Machine-learning estimates, not calculations

| formula | case | method | remark | result |
|---|---|---|---|---|
| zircon-type HfSiO4 | nearest-neighbour configuration of the Si_Hf substitutional defect and Cu occupying one Hf site | estimated HSE06 | shallow levels aren't counted | 0/-1 ionization level above the VBM 1.09 eV |
| ferroelectric orthorhombic HfO2 | Lu at a site normally held by Hf with one Te atom in place of a host O atom as its nearest neighbour | ML-HSE06 | shallow levels aren't counted | energy of the +7/+5 transition above the valence band top 0.63 eV |